Machine-learning estimates (not calculations).

formula  symmetry  case  functional  ionisation energy [eV]
double perovskite GdSr2SbO6 (010) surface  -  from the bulk band edges  ML-HSE06  7.1
MoCoSr2O6 (111) surface  Fm-3m  from the bulk band edges  ML-r²SCAN+U  4.4
LiSnMnF6 (10-12) surface  P-31c  from the bulk band edges  ML-r²SCAN+U  6.3
V2MnBaK2O8 (0001) surface  P-3m1  from the bulk band edges  ML-HSE06  5.0
TlBO3 (11-20) surface  R-3c  from the bulk band edges  ML-HSE06  8.2
Co2ScAs2PO11 (101) surface  I4_1/a  from the bulk band edges  ML-HSE06  8.1
Ag2Te2Se7 (011) surface  P-1  from the bulk band edges  ML-r2SCAN  5.1
Y7Cu16TaO32  P1  (10-1) surface, from the bulk band edges  ML-r²SCAN+U  5.2